Estimates, from a fitted model

# ML-estimated average atomic volume [Å^3]; ML-estimated bulk modulus B [GPa]
Fe2NaP2: 14.90 63
Cs3In3P4: 32.5 26
H5N6O5: 10.30 10
Mo10Se29: 22.0 36
TaH8N2OF5 (Cc): 8.93 23
CoSnTe: 20.3 90
Cs0.05K1.95H5F7: 12.32 17
O16Rb2S2W3: 14.89 44